{"compound": "ZrO2 with a crystalline NbScN2 overlayer", "method": "ML-r²SCAN", "remark": "a learned potential made the glass; this method failed a lab check", "eWF [eV]": 3.6}